BaY4MgZr5O18 (P4/mmm) / ML-r2SCANh / electronic contribution to the dielectric constant: 4.2
Ba2NaLi4Bi3 (Fm-3m) / ML-r2SCAN+rVV10 / m_e*: 0.4 m₀
interface between Mo(110) and HfSiO4(101) (zircon type) / ML-r2SCAN+rVV10 (remark: this method failed a lab check) / work of separation: 1.7 J/m^2
Os2ScTh (Fm-3m), (331) slab / ML-DFT (r2SCAN) / surface formation energy: 1.5 J/m^2
film of tetragonal LaOBr(001) on tetragonal HgCdTe2(001) [zincblende (100)] / ML-r2SCAN+rVV10 (remark: this method failed a lab check) / work of separation: 0.2 J/m^2
Mg5N2Te2 (Pbam) / ML-DFT (r2SCAN) / electronic contribution to the dielectric constant: 7.0
C2H8INS (P21/c) / ML-r2SCAN+rVV10 / ΔH_f: -0.3 eV per atom
MnO6Pd3 (P-1), at T = 300 K / ML-r2SCAN+U / lattice thermal conductivity without isotope scattering: 27 W/(m·K)
interface between Au(001) and Ta2O5(111) (B-type pentoxide type) / ML-r2SCAN+rVV10 (remark: this method failed a lab check) / work of separation: 0.6 J/m^2
I-42d CdGeAs2(110) on F-43m AlP(110) / ML-r2SCAN+rVV10 with HSE06 band edges / valence band offset of CdGeAs2 with respect to AlP: 1.1 eV
SiO2/HfO2 (amorphous, oxide dipole layer with Yb/Sr = 75/25) / ML-DFT (r2SCAN) (remark: a learned potential made the glass; this method failed a lab check; the HfO2 is largely crystalline) / V_t shift: -0.53 V
Cd0.75Hg0.25Se/Al0.1875In0.8125P heterojunction on GaSb(001) / ML-HSE06 with spin–orbit coupling (remark: this method failed a lab check) / valence band offset of Hg0.25Cd0.75Se with respect to In0.8125Al0.1875P: -0.3 eV